Surrogate-model predictions

At the ML-predicted HSE06 level, substitutional P on the O sublattice beside Ni in place of one Hf atom in monoclinic HfO2 (remark: shallow levels aren't counted) shows a -1/-3 ionization level above the VBM of 3.32 eV.